# Surrogate-model predictions for possibly hypothetical materials

SnNaS in P3m1, #156 was studied in ML-r²SCAN+rVV10, where its bulk modulus B_0 equals 30.2 GPa.

K2SiAs2 in Ibam was studied in ML-r²SCAN+rVV10, where its electron effective mass m* equals 0.95 m_0.

Mg-La-Si-O glass (cation ratio Mg:La:Si = 58:23:19) was studied in an ML model of a learned potential, where its mass density (ρ) equals 3.99 g/cm^3.

Ca3Y3ScAl6Sn3O24 in R-3c was studied in ML-r²SCAN+rVV10, where its bulk modulus B_0 equals 168 GPa.

1L platinum diselenide in contact with scandium (10-10) was studied in ML-r²SCAN+rVV10 with HSE06 band edges (remark: this method failed a lab check), where its n-type SBH equals 1.64 eV.

Within ML-r²SCAN+rVV10, bilayer PbBi2Se4 (remark: this method failed a lab check) is found to have a W_sep of 0.294 J m-2.

a Mo3Zn gate electrode on hafnium oxide was studied in ML-r2SCAN (remark: a learned potential made the glass), where its ideal work of separation with unrelaxed surfaces equals 1.83 J m-2.

Within ML-r²SCAN+rVV10, C11H10Cl2N2NiO in P-1, #2 is found to have a bulk modulus B_0 of 16.9 GPa.

BaGe4Se5 in Pnma, #62 was studied in ML-r²SCAN+rVV10, where its estimated band gap equals 1.14 eV.

Within ML-HSE06, the (11-20) face of CaTiV2O8 in P-3m1, #164 (from the bulk band edges) is found to have a VBM depth below vacuum of 8.86 eV.

an AlGaN2 (010) [wurtzite (10-10)]/barium chromate (110) [I41/amd] heterostructure was studied in ML-r²SCAN+rVV10 with HSE06 band edges, where its valence band lineup (AlGaN2 measured from BaCrO4) equals 1.99 eV.

Within ML-HSE06, the (211) surface of Na2Ta4O11 in P42/m (from the bulk band edges) is found to have a VBM depth below vacuum of 8.35 eV.